Machine-learning estimates, not calculations

At the surrogate HSE06 level, the Br_O-F_O complex in monoclinic HfO2 (remark: shallow levels aren't counted) shows a +4/+2 thermodynamic level (from VBM) of 0.54 eV. At the ML-predicted r2SCAN level, Mg_i in charge state +2 in 4H-SiC shows an energy barrier for diffusion (excluding formation) of 2.46 eV.